Machine-learning estimates, not calculations

| compound | theory | remark | result |
|---|---|---|---|
| Sr(001) on HfO2(101) (tetragonal zirconia structure) | surrogate r2SCAN+rVV10 | this method failed a lab check: a work of adhesion's change between two substrates | reversible work per unit area to separate the interface into two free surfaces 0.9 J/m² |
| W(110) (Pm-3n)/ScF3(110) (Pm-3m) | surrogate r2SCAN+rVV10 | this method failed a lab check: work of separation | work per unit area to separate the interface into two free surfaces 1 J/m² |
| LuMg(110) (Pm-3m)/Ti(0001) (P63/mmc) | surrogate r2SCAN+rVV10 | - | work per unit area to separate the interface into two free surfaces 3.1 J/m² |
| R3m NiS(10-11) on I41/amd HfSiO4(110) | surrogate r2SCAN+rVV10 | this method failed a lab check: work of separation | work per unit area to separate the interface into two free surfaces 1 J/m² |
| Pt2B(0001) (P63/mmc)/BaSi2O5(100) (Pnma) | surrogate r2SCAN+rVV10 | this method failed a lab check: work of separation | work per unit area to separate the interface into two free surfaces 0.5 J/m² |
| CaTe(100) (Fm-3m)/MnO(100) (Fm-3m) | surrogate r2SCAN+rVV10 | - | work per unit area to separate the interface into two free surfaces 0.6 J/m² |
| MgMoN2(0001) (P63/mmc)/NaNO3(0001) (R-3c) | surrogate r2SCAN+rVV10 | - | work per unit area to separate the interface into two free surfaces 1.8 J/m² |
| In(101) (I4/mmm)/Bi2TeO5(100) (Aem2) | surrogate r2SCAN+rVV10 | this method failed a lab check: work of separation | work per unit area to separate the interface into two free surfaces 0.5 J/m² |
| TiB2(10-12) (P6/mmm)/Mo3B2(100) (P4/mbm) | surrogate r2SCAN+rVV10 | - | work per unit area to separate the interface into two free surfaces 5 J/m² |
| HfIr3(110) (Pm-3m)/Tl2PtCl6(110) (Fm-3m) | surrogate r2SCAN+rVV10 | this method failed a lab check: work of separation | work per unit area to separate the interface into two free surfaces 1.9 J/m² |
| Ti2N(110) (P42/mnm)/MgAu(111) (Pm-3m) | surrogate r2SCAN+rVV10 | - | work per unit area to separate the interface into two free surfaces 3.2 J/m² |
| Cmcm Ca3VN3(100) on Pca21 HfO2(100) | surrogate r2SCAN+rVV10 | - | work per unit area to separate the interface into two free surfaces 1.4 J/m² |
| Si2N2O(110) (sinoite structure) with a Nb(110) overlayer | surrogate r2SCAN+rVV10 | this method failed its lab check | reversible work per unit area to separate the interface into two free surfaces 2.6 J/m² |
| ZrMo2(110) (Fd-3m)/NiSi2(110) (Fm-3m) | surrogate r2SCAN+rVV10 | - | work per unit area to separate the interface into two free surfaces 4 J/m² |
| NbN(10-10) (P-6m2)/ThNiSn(100) (F-43m) | surrogate r2SCAN+rVV10 | this method failed a lab check: work of separation | work per unit area to separate the interface into two free surfaces 2.3 J/m² |
| HfGe2(010) (Cmcm)/LaS(100) (Fm-3m) | surrogate r2SCAN+rVV10 | - | work per unit area to separate the interface into two free surfaces 2 J/m² |
| Fm-3m LaBi(100) on R-3m CuAlO2(11-20) | surrogate r2SCAN+rVV10 | this method failed a lab check: work of separation | work per unit area to separate the interface into two free surfaces 1.3 J/m² |
| P63/mcm Hf5Si3(10-10) on Fd-3m La2Zr2O7(110) | surrogate r2SCAN+rVV10 | this method failed a lab check: work of separation | work per unit area to separate the interface into two free surfaces 1.5 J/m² |
| I4/mcm Ta2B(001) on Fd-3m ZnRh2O4(100) | surrogate r2SCAN+rVV10 | this method failed a lab check: work of separation | work per unit area to separate the interface into two free surfaces 6.2 J/m² |
| Ta5Si3(110) (I4/mcm)/HfO2(110) (Fm-3m) | surrogate r2SCAN+rVV10 | this method failed a lab check: work of separation | work per unit area to separate the interface into two free surfaces 2.5 J/m² |
| Pt5Se4(001) (P21/c)/BiPO4(10-10) (P3121) | surrogate r2SCAN+rVV10 | this method failed a lab check: work of separation | work per unit area to separate the interface into two free surfaces 0.5 J/m² |
| Sm(0001) (P63/mmc)/PdCu3(100) (Pm-3m) | surrogate r2SCAN+rVV10 | - | work per unit area to separate the interface into two free surfaces 3.3 J/m² |
| Ir(111) on SrF2(111) (fluorite structure) | surrogate r2SCAN+rVV10 | this method failed a lab check: a work of adhesion's change between two substrates | reversible work per unit area to separate the interface into two free surfaces 0.6 J/m² |
| YGe3(001) (Cmcm)/Be(0001) (P63/mmc) | surrogate r2SCAN+rVV10 | - | work per unit area to separate the interface into two free surfaces 2 J/m² |